{"compound": "C₁₂H₁₀BiCl₃N₂", "space_group": "P1̄, No. 2", "method": "ML-r²SCAN+rVV10", "hole effective mass [mₑ]": 4.8}
{"compound": "YCo3", "space_group": "P63/mmc", "system": "(20-21) surface", "method": "ML-r²SCAN", "work function φ [eV]": 3.50}
{"compound": "amorphous cobalt-iron-niobium (58 at.% Co, 31 at.% Fe and 11 at.% Nb)", "method": "ML-r²SCAN", "remark": "a learned potential made the glass", "density [g/cm3]": 8.51}
{"compound": "amorphous Si₂₈.₉Y₈.₈B₂.₄O₂₉.₉N₂₉.₉", "method": "ML-r²SCAN+rVV10", "remark": "a learned potential made the glass", "formation energy E_f [eV/atom]": -2.14}
{"compound": "Li₂CoGa₈ (100)", "space_group": "P4/mmm, No. 123", "method": "ML-r²SCAN", "γ_surf [J/m^2]": 0.79}
{"compound": "TiN(001)/Ca-terminated CaZrO₃(010) stack", "method": "ML-r²SCAN+rVV10 with HSE06 band edges", "n-type Schottky barrier [eV]": 0.92}
{"compound": "HfPdAu₂ (101)", "space_group": "Pmmn, No. 59", "method": "ML-r²SCAN", "work function φ [eV]": 4.83}
{"compound": "Sr₈Ga₅Sn₁₂Se₁₆S₂₄", "space_group": "P4/mmm, No. 123", "method": "ML-r²SCAN", "plasma frequency [eV]": 1.25}
{"compound": "La6Cd2NiSn3O18", "space_group": "P-1", "system": "(10-1) surface, from the bulk band edges", "method": "ML-HSE", "VBM depth below vacuum [eV]": 5.79}
{"compound": "CdAl₂SnSb₄", "space_group": "I4̄, No. 82", "system": "carbon-for-antimony substitution, in the growth that favours it most", "method": "ML-r²SCAN with HSE06 band edges", "remark": "further charges may be stable", "E_form (E_F at midgap) [eV]": 2.47}
{"compound": "crystalline Ir3Zr on amorphous Al2O3 with 4.5 O/nm² between them", "method": "ML-r²SCAN", "remark": "a learned potential made the glass; this method failed a lab check", "gate electrode EWF [eV]": 4.94}
{"compound": "Im-3m Ta(110) on C2/m Zn2V2O7(111)", "method": "ML-r²SCAN+rVV10 with HSE06 band edges", "remark": "this method failed a lab check", "n-type Schottky barrier [eV]": 0.31}
{"compound": "Ta₂N(101̄0)/ZnSe(110)", "method": "ML-r²SCAN+rVV10 with HSE06 band edges", "remark": "this method failed a lab check", "n-type Schottky barrier [eV]": 0.61}
{"compound": "Fm-3m Ag(111) on P21/c La2SiO5(010)", "method": "ML-r²SCAN+rVV10 with HSE06 band edges", "remark": "this method failed a lab check", "n-type Schottky barrier [eV]": 2.79}
{"compound": "InGaAs (43.75% In)/AlGaSb (81.25% Al) heterostructure, (001) orientation, at the in-plane lattice constant of In₀.₁₈₇₅Al₀.₈₁₂₅As₀.₁₈₇₅Sb₀.₈₁₂₅", "method": "ML-HSE06 with spin–orbit coupling", "remark": "this method failed a lab check", "band offset CBM(second layer) − CBM(first layer) [eV]": 1.35}
{"compound": "Si₀.₆Ba₀.₄O₁.₆/GaAs interface", "method": "ML-r²SCAN with hybrid band edges", "remark": "a learned potential made the glass; this method failed a lab check", "conduction band offset (insulator relative to the semiconductor) [eV]": 2.59}
{"compound": "Mg₁₄AlBi", "space_group": "Amm2, No. 38", "method": "ML-r²SCAN", "G [GPa]": 17.8}
{"compound": "HoTi₃Al₉Ni₁₂Pt", "space_group": "Cm, No. 8", "system": "neutral nickel vacancy, Ni-rich", "method": "ML-r²SCAN", "ΔE_f [eV]": 0.88}
{"compound": "Pr₂NdFeGe₆Ir₂", "space_group": "Cmcm, No. 63", "method": "ML-r²SCAN", "bulk modulus [GPa]": 109}
{"compound": "CsN₂H₅S₂O₆", "space_group": "P2₁2₁2₁, No. 19", "method": "ML-r²SCAN", "ion-clamped dielectric constant (r²SCAN)": 2.33}
{"compound": "amorphous SiO₂/HfO₂ interface modified by an oxide layer of 50 at.% Nd and 50 at.% Ta on a cation basis", "method": "ML-r²SCAN", "remark": "a learned potential made the glass; this method failed a lab check; the HfO2 is largely crystalline", "ΔV_T [V]": -0.300}
{"compound": "lutetium titanate", "space_group": "Fd3̄m, No. 227", "method": "ML-r²SCAN", "bulk modulus [GPa]": 212}
{"compound": "SrCa(CO₃)₂", "space_group": "Pmc2₁, No. 26", "system": "nitrogen-for-oxygen substitution", "method": "ML-HSE", "remark": "further charges may be stable", "E(0/-) - E_VBM [eV]": 2.80}
{"compound": "SrTi2ZnO6", "space_group": "P2/c", "method": "ML-r²SCAN", "remark": "without LO-TO splitting", "ω_max(Γ) [1/cm]": 818}